These calculated values have been blurred a little, so none is exact

According to approximate HSE, a defect pair of a zirconium vacancy defect and niobium replacing zirconium (Vac_Zr–Nb_Zr) in monoclinic zirconium(IV) oxide (remark: the host may rearrange around Nb_Zr–v_Zr(0)) has a trap level E_t − E_v (3−/0) of 1.9 eV. At the approximate HSE level, a defect pair of sulfur replacing oxygen and calcium replacing hafnium (S_O–Ca_Hf) in m-hafnium(IV) oxide (remark: the host may rearrange around Ca_Hf–S_O(+6); Ca_Hf–S_O(+6) may not be converged; Ca_Hf–S_O(+4) may not be converged) shows a trap level E_t − E_v (4+/6+) of 0.24 eV. According to approximate r²SCAN, chromium diffusing interstitially in bulk 2H-tungsten(IV) selenide (charge state +1, unpaired electrons: 5) has a migration barrier in the (0 0 1) plane of 0.74 eV. At the approximate HSE level, a defect pair of an arsenic vacancy defect and boron replacing gallium (Vac_As–B_Ga) in GaAs (gallium monoarsenide) (remark: B_Ga–v_As can rearrange into a lower defect; v_As can rearrange into a lower defect) shows a pair binding energy (positive means attraction) for B_Ga (q = 0) + Vac_As (q = +1) ⇌ (B_Ga-Vac_As) (q = +1) of -0.12 eV. At the approximate HSE level, oxygen-vacancy-assisted migration of oxygen-site nitrogen in rutile tin(IV) oxide (charge state +1) shows an E_mig along [0 0 1] of 2.45 eV. At the approximate HSE level, B on Si's site next to interstitial O in β-Si3N4 (P63/m) (remark: B_Si–O_i can rearrange into a lower defect) shows a pair binding energy (positive means attraction) for B_Si (q = -1) + Oᵢ (q = 0) ⇌ (B_Si-Oᵢ) (q = -1) of 0.64 eV. At the approximate HSE level, a defect pair of an interstitial hydrogen atom and silicon replacing gallium (Hᵢ–Si_Ga) in GaN (gallium mononitride) shows a pair binding energy (positive means attraction) for neutral defects of 2.05 eV. At the approximate HSE level, a defect pair of a zinc vacancy defect and hafnium replacing indium (Vac_Zn–Hf_In) in InGaZnO₄ (indium gallium zinc oxide) (#10) (modeled as an ordered alloy) (remark: the host may rearrange around v_Zn(0)) shows a pair binding energy (positive means attraction) for neutral defects of 2.81 eV. At the approximate r²SCAN level, hafnium diffusing interstitially in rutile titanium(IV) oxide (charge state +4) (remark: In r2SCAN a form with the displaced host atom further from the guest, or the host further rearranged, lies up to 0.6 eV below the lowest compact form) shows an E_mig along [0 0 1] of 1.31 eV. According to approximate HSE, a defect pair of an interstitial lithium atom and lithium replacing gallium (Liᵢ–Li_Ga) in monoclinic gallium sesquioxide has a pair binding energy (positive means attraction) for Li_Ga (q = -2) + Liᵢ (q = +1) ⇌ (Li_Ga-Liᵢ) (q = -1) of 2.2 eV. At the approximate HSE level, a defect pair of nitrogen replacing carbon and nitrogen replacing carbon (N_C–N_C) in 4H-carborundum (#186) (remark: N_C–N_C(+1) may not be converged) shows a trap level E_t − E_v (0/+) of 2.43 eV. At the approximate HSE level, Hf on La's site next to a vacancy of La in hexagonal La2O3 (P-3m1) shows a trap level E_t − E_v (2−/0) of 1.47 eV. According to approximate HSE, a defect pair of an yttrium vacancy defect and calcium replacing yttrium (Vac_Y–Ca_Y) in cubic yttrium sesquioxide has a pair binding energy (positive means attraction) for Ca_Y (q = -1) + Vac_Y (q = -2) ⇌ (Ca_Y-Vac_Y) (q = -3) of -0.1 eV. According to approximate HSE, oxygen-vacancy-assisted migration of oxygen-site chlorine in zircon-type hafnium(IV) silicate (charge state +3) has a barrier to long-range migration in three dimensions of 3.55 eV. According to approximate HSE, a defect pair of silicon replacing aluminum and hafnium replacing aluminum (Si_Al–Hf_Al) in alpha-aluminum(III) oxide (#167) has a pair binding energy (positive means attraction) for Hf_Al (q = +1) + Si_Al (q = -1) ⇌ (Hf_Al-Si_Al) (q = 0) of 3.02 eV. At the approximate HSE level, N on O's site next to N on O's site in alpha-quartz SiO2 (P3221) (remark: the host may rearrange around N_O–N_O(0); N_O–N_O(0) may not be converged) shows an acceptor ionization energy (−/0) of 4.27 eV. At the approximate HSE level, titanium replacing tungsten (Ti_W) in 2H-tungsten(IV) sulfide shows a trap level E_t − E_v (2−/−) of 0.99 eV. At the approximate HSE level, a defect pair of tantalum replacing molybdenum and phosphorus replacing sulfur (Ta_Mo–P_S) in 2H-moly disulfide (#194) shows a trap level E_t − E_v (2−/−) of 0.4 eV. According to approximate HSE, a defect pair of an interstitial fluorine atom and a bismuth substitutional (Fᵢ–Bi_Ge) in Ge (germanium) has a pair binding energy (positive means attraction) for Bi_Ge (q = +1) + Fᵢ (q = -1) ⇌ (Bi_Ge-Fᵢ) (q = 0) of 0.87 eV. At the approximate HSE level, sodium diffusing interstitially in α-quartz germanium(IV) oxide (charge state +1) (remark: 1 of the search's elastic bands or relaxations gave no result, which could hide a lower path) shows an E_mig along [0 0 1] of 0.2 eV. At the approximate HSE level, a defect pair of zinc replacing aluminum and lithium replacing aluminum (Zn_Al–Li_Al) in AlN (aluminium nitride) shows an acceptor ionization energy (−/0) of 0.93 eV. According to approximate HSE, a defect pair of an indium vacancy defect and silicon replacing indium (Vac_In–Si_In) in CuAu-I ordered In₀.₅Ga₀.₅As (modeled as an ordered alloy) has an acceptor ionization energy (−/0) of 0.3 eV. According to approximate HSE, a defect pair of a boron vacancy defect and beryllium replacing boron (Vac_B–Be_B) in cubic boron nitride (remark: Be_B–v_B can rearrange into a lower defect) has a pair binding energy (positive means attraction) for Be_B (q = -1) + Vac_B (q = 0) ⇌ (Be_B-Vac_B) (q = -1) of -0.09 eV. At the approximate HSE level, Ta on Hf's site next to Y on Zr's site in HfZrO4 (Pc) (an ordered alloy) shows a pair binding energy (positive means attraction) for neutral defects of 4.15 eV. At the approximate r²SCAN level, molybdenum diffusing interstitially in fluorite-type calcium difluoride (charge state +2) (remark: r2SCAN's barrier changed by -0.50 eV from the smaller supercell to the larger, so it may not be converged in the cell's size; The program warned of excitonic_instability at the lowest form or on the highest hop, so an electronic state may not be the lowest; At the highest saddle the closed shell isn't the lowest electronic state; If the spin changes on the way, to 2 unpaired electrons, the barrier in r2SCAN in the smaller cell could be as low as 3.77 eV; If the spin changes on the way, to 4 unpaired electrons, the barrier in r2SCAN could be as low as 2.74 eV; If the spin changes on the way, to 4 unpaired electrons, the barrier in HSE06 could be as low as 2.74 eV) shows a barrier to long-range migration in three dimensions of 4.42 eV. According to approximate r²SCAN, Se migration by the vacancy mechanism in InP (F-43m) (zinc-blende, on P's site, paired with a vacancy of P, charge +2) (remark: The guest and the vacancy have formal charges of one sign, so they may repel, and be kept together only by the definition) has a barrier to long-range migration in three dimensions of 2.21 eV. At the approximate r²SCAN level, titanium-vacancy-assisted migration of titanium-site niobium in C54 titanium disilicide shows a barrier to long-range migration in three dimensions of 4.94 eV. According to approximate HSE, Mg on C's site next to interstitial C in C (Fd-3m) has a pair binding energy (positive means attraction) for Fermi energy at the conduction band edge of 1.55 eV. According to approximate HSE, a defect pair of sodium replacing copper and chlorine replacing oxygen (Na_Cu–Cl_O) in cuprite red copper oxide (remark: Cl_O–Na_Cu(-1) has rearranged away from the named sites; the host may rearrange around Cl_O(-1)) has a pair binding energy (positive means attraction) for Cl_O (q = -1) + Na_Cu (q = 0) ⇌ (Cl_O-Na_Cu) (q = -1) of 0.58 eV.